Calculated results with some random noise added

zinc-blende BAs, Ge_B with a neighbouring V_B in the -2 charge state
functional: approximate r2SCAN
long-range migration barrier (in all three dimensions): 3.59 eV

wurtzite ZnO, Sc_Zn-V_Zn pair in the -1 charge state
functional: approximate r2SCAN
long-range migration barrier (within the (0 0 1) plane): 0.87 eV

garnet Y3Al5O12, mobile interstitial C, q = +4
functional: approximate HSE06
activation energy for migration (in all three dimensions): 1.76 eV

BN, interstitial La atom [+3], hexagonal
functional: approximate HSE06
migration barrier (within the (0 0 1) plane): 0.04 eV

CaF2, Cd_Ca-V_Ca pair with charge -2, fluorite-type
functional: approximate r2SCAN
rate-limiting migration barrier (in all three dimensions): 2.12 eV

W (space group Im-3m), substitutional Ni on the W sublattice diffusing with a W vacancy, bcc
functional: approximate r2SCAN
migration barrier (in all three dimensions): 1.6 eV

HfO2 (space group P21/c), +1 state of interstitially diffusing Li, monoclinic
functional: approximate r2SCAN
migration barrier (within the (1 0 0) plane): 1.4 eV

hcp Ti, vacancy-assisted Sn on Ti sites (with V_Ti)
functional: approximate r2SCAN
activation energy for migration (within the (0 0 1) plane): 1.1 eV

SnO (space group P4/nmm), migration of interstitial Zr, tetragonal, charge +2
functional: approximate r2SCAN
remark: In r2SCAN a form with the displaced host atom further from the guest, or the host further rearranged, lies up to 0.6 eV below the lowest compact form; The lowest form's or the saddle's largest moves, in the smaller cell and then in HSE06, add up to over 0.8 Å, so HSE06's value is less sure
rate-limiting migration barrier (within the (0 0 1) plane): 2.35 eV

GaN, diffusing Co interstitials [+1], wurtzite, unpaired electrons: 2
functional: approximate HSE06
diffusion barrier (within the (0 0 1) plane): 0.97 eV

Rh, Rh-site Si with an adjacent Rh vacancy, fcc
functional: approximate r2SCAN
diffusion barrier (in all three dimensions): 1.65 eV

HfSiO4, F(O) diffusing via V(O) in charge state +3, zircon-type
functional: approximate r2SCAN
remark: The guest and the vacancy have formal charges of one sign, so they may repel, and be kept together only by the definition; The r2SCAN search in 324 sites also met a path whose top is at only about 1.7 eV
migration barrier (in all three dimensions): 1.65 eV

TaC (space group Fm-3m), Ti_Ta with a neighbouring V_Ta, rock-salt
functional: approximate r2SCAN
remark: The lowest form has the vacancy as far from the guest as the definition allows, so they may repel, and be kept together only by the definition
long-range migration barrier (in all three dimensions): 5.9 eV

La2O3, Ru(i) [+2], hexagonal
functional: approximate r2SCAN
remark: If the spin changes on the way, to 2 unpaired electrons, the barrier in r2SCAN could be as low as 2.71 eV; If the spin changes on the way, to 2 unpaired electrons, the barrier in HSE06 could be as low as 2.69 eV
migration barrier (within the (0 0 1) plane): 3.67 eV

ZnSe (space group F-43m), Al_Zn-V_Zn pair in charge state -1, zinc-blende
functional: approximate r2SCAN
migration barrier (in all three dimensions): 1.66 eV

GaAs, interstitially diffusing Hf in the +1 charge state, zinc-blende, unpaired electrons: 3
functional: approximate r2SCAN
remark: The search reached its limit of time before it had tried every likely hop, so a lower path is likelier than usual; If the spin changes on the way, to 1 unpaired electrons, the barrier in r2SCAN could be as low as 0.88 eV
diffusion barrier (in all three dimensions): 1.57 eV

bcc Nb, Nb-site In with an adjacent Nb vacancy
functional: approximate r2SCAN
long-range migration barrier (in all three dimensions): 0.87 eV

GeO2, S(i)^0, rutile
functional: approximate r2SCAN
activation energy for migration (along [0 0 1]): 1.32 eV

TiSi2 (space group Fddd), substitutional Zn on the Ti sublattice diffusing with a Ti vacancy, C54
functional: approximate r2SCAN
diffusion barrier (along [1 0 -1]): 3.85 eV

fcc Ni, Zn_Ni–V_Ni complex
functional: approximate r2SCAN
diffusion barrier (in all three dimensions): 1.5 eV

cuprite Cu2O, Co atom at an interstitial site in charge state 0, unpaired electrons: 3
functional: approximate HSE06
remark: The search reached its limit of time before it had tried every likely hop, so a lower path is likelier than usual; Not every hop of the path was converged in the final supercell
migration barrier (in all three dimensions): 0.26 eV

β-Si3N4, interstitially diffusing Pd in the 0 charge state
functional: approximate HSE06
kinetic barrier to long-range diffusion (along [0 0 1]): 0.61 eV

rutile SnO2, In(i)^+3
functional: approximate r2SCAN
migration energy (along [0 0 1]): 0.07 eV

InGaZnO4 (space group P2/m), interstitial K, q = +1, ordered crystalline
functional: approximate r2SCAN
remark: r2SCAN's barrier changed by -0.36 eV from the smaller supercell to the larger, so it may not be converged in the cell's size; In r2SCAN a form with the displaced host atom further from the guest, or the host further rearranged, lies up to 0.2 eV below the lowest compact form
hopping barrier for long-range diffusion (along [0 1 0]): 0.84 eV